Every entry in this file is a machine-learned estimate of what the listed functional would return, not a calculated or measured result. Some random noise has been added.

For the binding energy (positive if they attract) (between neutral defects) for the B–vacancy complex (B_i–v_O) in cubic Y2O3, the ML-HSE06 value is about 2.62 eV.
At the ML-HSE06 level, the binding energy E_b (energy released on pairing) for neutral pair from neutral constituents for a complex of interstitial manganese and a zinc-for-nitrogen substitution in sinoite (Si₂N₂O) is 4.8 eV.
For a vacancy–zirconium defect pair (V_{Se}–Zr_{i}) in zinc monoselenide, the binding energy (positive if they attract) (between neutral defects) expected from ML-HSE06 is 2.5 eV.
With ML-HSE06, the binding energy (positive if they attract) (between neutral defects) for a defect pair of a nickel interstitial defect and a vanadium interstitial defect in B1 MgO is 2.7 eV.
For the binding energy (positive if they attract) (between neutral defects) for a sulfur–boron defect pair (S_Te–B_i) in zincblende CdTe (F-43m), the ML-HSE06 value is 1.34 eV.
The ML-HSE06 value of the binding energy (positive if they attract) (between neutral defects) for the B_Si-Sn_Zr complex in tetragonal ZrSiO₄ (I4₁/amd, tetragonal) is 0.9 eV.
In the ML-HSE06 description of interstitial vanadium next to a Sc dopant on a Zn site in zincblende zinc sulphide, the Eb for neutral pair from neutral constituents (energy cost of separating the pair) is 1.2 eV.
